{"formula": "amorphous Fe44Al34Y14Si8 oxide", "xc": "ML-r2SCAN+rVV10", "remark": "a learned potential made the glass", "ΔE_form [eV per atom]": -2.86}
{"formula": "Ge20Te15Se47S18 glass (at.%)", "xc": "ML-r2SCAN+rVV10", "remark": "a learned potential made the glass", "ΔE_form [eV per atom]": -0.10}